- Mg(0001)/single-layer PdS₂ contact: ML-r2SCAN+rVV10 with HSE06 band edges (remark: this method failed a lab check) φ_Bn 0.7 eV